Surrogate-model predictions

* zinc-blende InP, nearest-neighbor pair of a Si atom occupying an In site and As on the P site: ML-HSE06 association energy for As_P(0) + Si_In(+1) → As_P–Si_In(+1) 0.04 eV
* crystalline InGaZnO4, with Ga and Zn ordered in rows, Mn on the In site beside Ga on the Zn site: estimated HSE06 association energy for Ga_Zn(+1) + Mn_In(+1) → Ga_Zn–Mn_In(+2) -0.28 eV
* hexagonal GaN, complex of Cd substituting for Ga and Hf substituting for Ga: estimated HSE06 stabilization energy of the pair in Cd_Ga(-1) + Hf_Ga(+1) → Cd_Ga–Hf_Ga(0) 0.56 eV
* 4H-SiC (space group P63mc), nearest-neighbor pair of a sodium atom at an interstitial site and interstitial nitrogen: ML-HSE06 binding energy (positive if they attract) (between neutral defects) 2.45 eV
* alpha-Al2O3 (space group R-3c), Ag on the Al site next to As in place of one O atom: ML-HSE06 binding energy of the pair in charge state +5 3.77 eV
* HfO2 (space group Pca21), S replacing an O atom next to Se in place of one O atom: ML-HSE06 energy gain upon S_O(-1) + Se_O(-1) → S_O–Se_O(-2) 0.71 eV
* Si-I, Au substituting for Si in the first coordination shell of the Zn_Si substitutional defect: ML-HSE06 pair binding energy for a Fermi level at the conduction band's bottom 0.66 eV
* diamond, C vacancy beside a Ge_C substitution: estimated HSE06 defect-pair binding energy for Ge_C(0) + v_C(0) → Ge_C–v_C(0) 6.32 eV
* hexagonal La2O3, Al at a La site paired with Ca at a La site: estimated HSE06 binding energy (positive if they attract) (Al_La(+1) + Ca_La(-1) → Al_La–Ca_La(0)) 0.23 eV
* beta-Si3N4, nearest-neighbor pair of a H atom at an interstitial site and Te at a N site: estimated HSE06 pair binding energy for a Fermi level at the valence band's top -0.68 eV
* zinc-blende GaP, La_Ga substitution paired with W replacing a Ga atom: estimated HSE06 binding energy (positive if they attract) (La_Ga(0) + W_Ga(-1) → La_Ga–W_Ga(-1)) 0.18 eV
* wurtzite AlN, Li replacing an Al atom next to an O atom at an interstitial site: ML-HSE06 energy lowering upon pairing, Li_Al(-2) + O_i(0) → Li_Al–O_i(-2) 0.84 eV
* bixbyite Y2O3, F on O's site next to interstitial K: ML-predicted HSE06 binding energy (positive if they attract) (Fermi level at mid-gap) -0.22 eV
* bixbyite In2O3, Ga in place of one O atom next to Ti replacing an In atom: surrogate HSE06 binding energy at E_F = the conduction band's bottom 1.02 eV
* cubic CdTe, copper at a cadmium site beside silver in place of one cadmium atom: ML-estimated HSE06 binding energy for E_F pinned at the conduction band's bottom -0.27 eV
* zinc-blende AlAs (space group F-43m), nearest-neighbour configuration of F on the As sublattice and a single F atom replacing As: surrogate HSE06 equilibrium binding energy at the conduction band's bottom 0.53 eV
* rhombohedral LaAlO3 (space group R-3c), 1NN complex of one N atom in place of a host O atom with a single Zn atom replacing Al: ML-predicted HSE06 binding energy with pair and constituents neutral 1.16 eV
* MgO (space group Fm-3m), La on Mg's site next to Zr on Mg's site: ML-predicted HSE06 binding energy of the neutral pair 0.62 eV
* hafnon, HfSiO4, one Ga atom in place of a host Si atom next to B on the Hf sublattice: ML-predicted HSE06 Fermi-level-dependent binding energy at the conduction band's bottom -0.46 eV
* 2H-WSe2 (space group P63/mmc), V_Se defect next to the B_W substitutional defect: ML-estimated HSE06 binding energy of the -3 complex 0.43 eV
* α-quartz SiO2, Se on O's site next to a vacancy of O: surrogate HSE06 binding energy (positive if they attract) (Se_O(0) + v_O(0) → Se_O–v_O(0)) 0.64 eV
* CaF2 (space group Fm-3m), In_Ca-O_i pair: estimated HSE06 pair binding energy (In_Ca(+1) + O_i(-1) → In_Ca–O_i(0)) 0.73 eV
* zinc-blende GaAs, vacant As site immediately neighbouring an extra Li atom between lattice sites: estimated HSE06 binding energy when E_F lies at the valence band's top 0.11 eV
* zinc-blende ZnSe (space group F-43m), nearest-neighbour pair of the Nb_Zn substitutional defect and a vacancy left by a missing Zn atom: ML-predicted HSE06 complex binding energy with E_F at mid-gap 0.88 eV
* monoclinic ZrO2 (space group P21/c), complex of a B_Zr substitution and interstitial Be: estimated HSE06 binding energy of the complex formed via B_Zr(-1) + Be_i(0) → B_Zr–Be_i(-1) 2.06 eV
* hexagonal BN, pair made of B on the N site and an interstitial vanadium atom: estimated HSE06 binding energy of the complex for B$_{\mathrm{N}}$[0] + vanadium$_{\mathrm{i}}$[2+] → (B$_{\mathrm{N}}$-vanadium$_{\mathrm{i}}$)[2+] (energy cost of separating the pair) 1.92 eV
* zinc-blende BAs, P on B's site next to Sc on B's site: ML-estimated HSE06 energy lowering upon pairing, P_B(+1) + Sc_B(0) → P_B–Sc_B(+1) 0.1 eV
* rutile SnO2, V_Sn defect adjacent to Li occupying one Sn site: surrogate HSE06 binding energy for E_F pinned at mid-gap 2.03 eV
* HfZrO4 (space group Pc), Ga_Hf-Si_Zr pair, an ordered alloy: surrogate HSE06 energy lowering upon pairing, Ga_Hf(+1) + Si_Zr(+1) → Ga_Hf–Si_Zr(+2) 0.55 eV
* germanium, 1NN complex of substitutional Si on the Ge site with one Zn atom in place of a host Ge atom: ML-estimated HSE06 association energy for Si_Ge(0) + Zn_Ge(-2) → Si_Ge–Zn_Ge(-2) -0.05 eV
* β-Ga2O3 (space group C2/m), single H interstitial as a nearest neighbour of the C interstitial: estimated HSE06 neutral-state association energy 0.78 eV
* SiGe, ordered as zinc blende (the real alloy is random), complex of substitutional Ga on the Si sublattice and Y substituting for Ge: surrogate HSE06 fixed-charge binding energy (q = -2) -0.44 eV